cubic Cl₃P₂ [#206]; ML-r2SCAN shifted to the HSE06 gap; onset of direct absorption at 10 per μm: 3.94 eV
rhombohedral AtCl₂Fr [#166]; ML-r2SCAN+rVV10 shifted to the HSE06 gap; onset of direct absorption at 10 per μm: 4.49 eV
cubic Tl₄LaNp₃O₁₂ (thallium lanthanum neptunium oxide) [#229]; ML-r2SCAN shifted to the HSE06 gap; onset of direct absorption at 10 per μm: 3.13 eV
rhombohedral Ag₂F₁₂OSr₃ [#166]; ML-r2SCAN shifted to the HSE06 gap; onset of direct absorption at 10 per μm: 2.36 eV
monoclinic AgBiF₄ (silver bismuth fluoride) [#14]; ML-r2SCAN shifted to the HSE06 gap; onset of direct absorption at 10 per μm: 5.45 eV
rhombohedral Bi₂CaTiO₆ (bismuth calcium titanium oxide) [#146]; ML-r2SCAN shifted to the HSE06 gap; onset of direct absorption at 10 per μm: 4.32 eV
perovskite lanthanum lutetium oxide; ML-r2SCAN shifted to the HSE06 gap; onset of direct absorption at 10 per μm: 6.66 eV
orthorhombic CaCuS₂ScTe [#63]; ML-r2SCAN shifted to the HSE06 gap; onset of direct absorption at 10 per μm: 2.63 eV
orthorhombic RbSrAuSe₂ (rubidium strontium gold selenide) [#67]; ML-r2SCAN+rVV10 shifted to the HSE06 gap; onset of direct absorption at 10 per μm: 3.66 eV
orthorhombic K₂MgTe₂ (potassium magnesium telluride) [#72]; ML-r2SCAN+rVV10 shifted to the HSE06 gap; onset of direct absorption at 10 per μm: 4.04 eV
monoclinic ZnTiTa₂O₈ (zinc titanium tantalum oxide) [#3]; ML-r2SCAN shifted to the HSE06 gap; onset of direct absorption at 10 per μm: 4.92 eV
monoclinic BiTl₂GaS₆ (bismuth thallium gallium sulfide) [#11]; ML-r2SCAN shifted to the HSE06 gap+SOC; onset of direct absorption at 10 per μm: 2.29 eV